Calculated results with some random noise added

approximate HSE06 gives a complex of a nitrogen atom occupying an oxygen site and the aluminum vacancy in alpha-Al2O3 (remark: N_O–v_Al(+2) can rearrange into a lower defect; N_O–v_Al can rearrange into a lower defect; v_Al can rearrange into a lower defect) a complex binding energy for total charge +2 of 5.62 eV. approximate HSE06 predicts that Sc on Si's site next to interstitial C in 4H-SiC (remark: Sc_Si–C_i(+3) can rearrange into a lower defect; Sc_Si–C_i(+3) may not be converged) has a binding energy (positive if they attract) (Sc_Si(0) + C_i(+2) + h⁺ → Sc_Si–C_i(+3)) of 1.51 eV. approximate HSE06 predicts that Mg on the Al site beside a Hf atom occupying an Al site in wurtzite AlN has a binding energy associated with Hf_Al(+1) + Mg_Al(-1) → Hf_Al–Mg_Al(0) of 0.57 eV. approximate HSE06 gives Al on Ga's site next to interstitial Be in wurtzite GaN a E_B (neutral) of 0.32 eV.